Learned estimates of DFT results for possibly hypothetical materials

We ran ML-r2SCAN meta-GGA on an isolated Co impurity in face-centered cubic gold and found that its solution energy E_sol (elemental solute reference) is 0.64 eV.

When an isolated Pt impurity in copper (Fm3̄m) is calculated with ML-r2SCAN meta-GGA, the solution energy E_sol (elemental solute reference) is -0.59 eV.

When an isolated Ag impurity in face-centered cubic metallic rhodium is calculated with ML-r2SCAN meta-GGA, the solution energy E_sol (elemental solute reference) is 1.13 eV.

When an isolated Ca impurity in fcc palladium is calculated with ML-r2SCAN meta-GGA, the solution energy E_sol (elemental solute reference) is -1.88 eV.